These notes report only estimates from a machine-learned model of what the named methods would give, not calculations or measurements. Some random noise has been added.

Note on a complex of the oxygen vacancy and a vanadium interstitial in θ-Al2O3: binding energy for neutral defects (positive if bound) with surrogate HSE06 is 3.4 eV.
The short answer is that the surrogate HSE06 pairing energy (positive if bound) for neutral defects for Ru at an interstitial site complexed with F at an interstitial site in zinc blende ZnS is 3.6 eV.
With surrogate HSE06, the association energy (energy released on pairing) for neutral defects for P on As's site next to interstitial Hf in zinc-blende GaAs (F-43m) is about 0.3 eV.
The surrogate HSE06 number for the binding energy (positive if they attract) (between neutral defects) of the complex formed by vanadium on the boron site and sulfur in an interstitial position in hexagonal BN is 5.1 eV.
